Estimated by a model fitted to DFT

| crystal | space group | case | functional | remark | result |
|---|---|---|---|---|---|
| hexagonal La2O3 | - | Mn interstitial complexed with a vanadium interstitial | estimated HSE06 | - | binding energy (positive if they attract) (Mn_i(+1) + vanadium_i(+1) → Mn_i–vanadium_i(+2)) 0.77 eV |
| anatase TiO2 | - | F diffusing interstitially, singly positive | ML-predicted HSE06 | - | migration barrier 1.98 eV |
| diamond-cubic Ge | Fd-3m | N on Ge's site next to P on Ge's site | estimated HSE06 | - | binding energy (positive if they attract) (between neutral defects) 1.47 eV |
| cadmium telluride CdTe | - | Sn–vacancy pair moving on the Cd sublattice, doubly negative | surrogate r²SCAN | - | migration barrier 1.37 eV |
| β-Si3N4 | - | Hf at the Si position complexed with Sc at the Si position | ML-estimated HSE06 | shallow levels aren't counted | transition level above valence band (-1/-2) 5.06 eV |
| bulk 2H-WS2 | - | In diffusing interstitially, singly positive | estimated r²SCAN | - | migration barrier 1.47 eV |
| romarchite (SnO) | - | O on the Sn site complexed with Si at the Sn position | surrogate HSE06 | - | binding energy (positive if they attract) (O_Sn(0) + Si_Sn(0) → O_Sn–Si_Sn(0)) 0.22 eV |
| zinc-blende GaAs | F-43m | In on Ga's site next to Zr on Ga's site | estimated HSE06 | - | binding energy (positive if they attract) (between neutral defects) 0 eV |
| 3C-SiC | - | Cl at the C position complexed with a Be interstitial | estimated HSE06 | - | binding energy (positive if they attract) (between neutral defects) 0.93 eV |
| α-Al2O3 | R-3c, No. 167 | N at the O position complexed with Re at the Al position | ML-estimated HSE06 | - | binding energy (positive if they attract) (N_O(-1) + Re_Al(0) → N_O–Re_Al(-1)) 0.51 eV |
| monoclinic ZrO2 | P21/c | Ca on Zr's site next to Hf on Zr's site | ML-estimated HSE06 | shallow levels aren't counted | transition level above valence band (0/-2) 1.26 eV |
| indium phosphide InP | - | Ti at the In position complexed with a H interstitial | estimated HSE06 | - | binding energy (positive if they attract) (Ti_In(+1) + H_i(+1) → Ti_In–H_i(+2)) -0.16 eV |